Machine-learning estimates, not calculations

1. 3C-silicon carbide, Cr_i migration, doubly positive: ML-HSE06 migration barrier 3.28 eV